The following values are all machine-learning estimates of the named functional's results, rather than calculations or measurements. Some random noise has been added.

The ML-predicted HSE06 pair binding energy (neutral charge states, negative if unbound) for La occupying one Si site and the V_Si defect on neighbouring sites in SiGe is 2.9 eV.
For vanadium at an interstitial site and a substitutional Fe atom side by side in silicon (remark: all defects neutral), the pairwise binding energy expected from ML-predicted HSE06 is 2.5 eV.
The ML-predicted HSE06 result for the interstitial-to-cluster binding energy of the defect in Si made by adding the Ag_i defect to the Al3V complex (remark: all defects neutral) is 3.2 eV.
The pair binding strength (energy by which the neutral pair lies below its separate neutral constituents) for substitutional Sr on the Ge site adjacent to a single Fe atom replacing Ge in germanium, according to ML-predicted HSE06, is 1.6 eV.
For a system consisting of Si (Fd-3m) with Pt at an interstitial site sitting right next to one Sn atom in place of a host Si atom (remark: all defects neutral), the ML-predicted HSE06 defect-pair binding energy is 0.2 eV.
We consider the nearest-neighbour pair of substitutional Hf on the Si site and Na at a site normally held by Ge in SiGe, ordered as zinc blende (the real alloy is random), for which the ML-predicted HSE06 pair binding energy (energy of the isolated neutral defects minus that of the neutral pair) is about 2.78 eV.
Question: For interstitial Hf in the first coordination shell of a single Na interstitial in Si (Fd-3m), what is the complex binding energy (sum of the two neutral formation energies minus that of the neutral pair) in ML-predicted HSE06? Answer: about 0.8 eV.
With exchange and correlation described by ML-predicted HSE06, the stepwise interstitial binding energy for the complex formed when an extra Mn atom between lattice sites joins a dopant-vacancy complex of composition Te2V in Si (Fd-3m) (remark: all defects neutral) is 1.65 eV.
In this work, the pair stabilization energy (energy saved by combining two neutral defects into a neutral complex) for the nearest-neighbour pair of an interstitial Mn atom and an interstitial Ti atom in Ge at the ML-predicted HSE06 level is 2.0 eV.
